formula & symmetry & system & theory & ionization potential (IP) [eV] \\
\hline
Cs3SnF7 & P4/mbm & (110) surface, from the bulk band edges & ML-r2SCAN+U & 6.37 \\
orthorhombic CdLi$_{2}$P$_{4}$O$_{12}$ & Pnma & (110) face, from the bulk band edges & ML-r²SCAN & 8.34 \\
SrLu2O4 & Pnma & (001) surface, from the bulk band edges & ML-r²SCAN & 5.47 \\
orthorhombic zinc orthogermanate & Pbca & (001) face, from the bulk band edges & ML-r²SCAN & 7.38 \\
monoclinic MnNaKBr$_{4}$ & P2$_{1}$/m & (10$\bar{2}$) face, from the bulk band edges & ML-HSE & 6.68 \\
Cd2V2O7 & Fdd2 & (131) surface, from the bulk band edges & ML-r²SCAN & 7.71 \\
monoclinic lead tetrafluoroberyllate & P2$_{1}$/c & (11$\bar{1}$) face, from the bulk band edges & ML-HSE & 8.98 \\
rhombohedral strontium hafnium oxide & R$\bar{3}$c & (11$\bar{2}$0) face, from the bulk band edges & ML-HSE & 7.26 \\